The following values are all machine-learning estimates of the named functional's results, rather than calculations or measurements. Some random noise has been added.

Result for substitutional zinc on the Si site where IrO2 meets SiGe(100) (remark: an idealized interface), estimated r²SCAN level, segregation energy per atom (most stable interface position minus a position inside the semiconductor): -0.90 eV.
This section concerns substitutional magnesium at the buried interface of Cr (bcc)-covered Si(100) (remark: an idealized interface), whose best-site segregation energy in estimated r²SCAN is -2.8 eV.
Question: For the Na-W pair (Na_Ge–W_Ge) in zinc-blende SiGe (F-43m, ordered alloy), what is the pairing energy for neutral pair from neutral constituents (> 0 is attractive) in estimated HSE06? Answer: about 1.0 eV.
For a defect pair of zinc on a lattice site and a niobium interstitial defect in Ge, the estimated HSE06 E_bind for neutral defects (positive means attraction) is 2.0 eV.
What does estimated HSE06 give for the total binding energy (energy released on assembling the neutral cluster from isolated neutral defects) of a vacant site bordered by one Sn and one In in substitutional positions in α-Ge? about 1.7 eV.
The complex binding energy (positive means attraction) for neutral defects for Fe on Ga's site next to Mn on Ga's site in β-Ga2O3 (C2/m), according to estimated HSE06, is 0.8 eV.
